Surrogate-model predictions

At the surrogate r²SCAN+rVV10 level, InOF(011) deposited on GdVO4(100) shows a work per unit area to separate the interface into two free surfaces of 1.34 J m⁻².
At the surrogate r²SCAN+rVV10 level, Ta2N(10-10) deposited on PbO(100) (remark: this method failed a lab check: work of separation) shows a work per unit area to separate the interface into two free surfaces of 1.67 J m⁻².